Immm Na2PtO2(011) on P-3m1 La2O3(0001) | ML-r2SCAN+rVV10 with HSE06 band edges | VBO (Na$_2$PtO$_2$ − La$_2$O$_3$): 1.56 eV
orthorhombic BiInO$_3$(100)/hexagonal WSe$_2$(0001) heterojunction | ML-r2SCAN+rVV10 with HSE06 band edges | VBO (BiInO$_3$ − WSe$_2$): -1.67 eV